Estimated by a model fitted to DFT

formula	functional	remark	result
cubic CsH (110)/zinc-blende AlSb (110) stack	ML-r²SCAN+rVV10	-	separation work 1.2 J m-2
α2-Ti3Al (0001)/rhombohedral PdCoO2 (0001) stack	ML-r²SCAN+rVV10	-	separation work 6.6 J m-2
rhombohedral NiBr2 (0001)/hexagonal ZnO (0001)B stack	ML-r²SCAN+rVV10	-	separation work 0.5 J m-2
orthorhombic CaTi2O4 (001)/tetragonal MoSi2 (001) stack	ML-r²SCAN+rVV10	-	separation work 1.8 J m-2
bcc Ta (110)/orthorhombic ZnSb (001) stack	ML-r²SCAN+rVV10	this method failed a lab check: work of separation	separation work 2.4 J m-2
body-centered tetragonal In (001)/fcc Ag (110) stack	ML-r²SCAN+rVV10	-	separation work 1.7 J m-2
hexagonal Hf3Al3C5 (0001)/rock-salt MgO (100) stack	ML-r²SCAN+rVV10	this method failed a lab check: work of separation	separation work 1.1 J m-2
tetragonal SrGa4 (112)/cubic LaPd3 (110) stack	ML-r²SCAN+rVV10	-	separation work 2.6 J m-2
orthorhombic IrSi (101)/fcc Ag (111) stack	ML-r²SCAN+rVV10	-	separation work 2.4 J m-2
Co (0001) bonded to Mo2N (001)	ML-r²SCAN+rVV10	this method has passed no lab check, and failed one on pairs that react	ideal work of separation (W_sep) 3.7 J m-2
Im-3m Nb(110) on Pm-3m Ca3BiN(110)	ML-r²SCAN+rVV10	this method failed a lab check: work of separation	separation work 1.1 J m-2
C40 TaGe2 (10-11)/WC-type ZrTe (10-11) stack	ML-r²SCAN+rVV10	-	separation work 2.5 J m-2